# Estimates from a network trained on simulations for materials that may not exist

formula, method, interface energy [J/m²]
AlN (0001) with a Pt2Sn3 overlayer, ML-DFT-r2SCAN, 1.93
InAs (001) with a Nb4N5 overlayer, ML-DFT-r2SCAN, 1.53
AlN (0001) with a V overlayer, ML-DFT-r2SCAN, 2.10
WIr on ZnS(001), ML-DFT-r2SCAN, 1.80
ZnTe (001) with a MoIr overlayer, ML-DFT-r2SCAN, 1.56
ZnO (000-1) with a ScZn12 overlayer, ML-DFT-r2SCAN, -0.38
4H-SiC (000-1) with a MoNi4 overlayer, ML-DFT-r2SCAN, 1.22
W on diamond(001), ML-DFT-r2SCAN, 4.42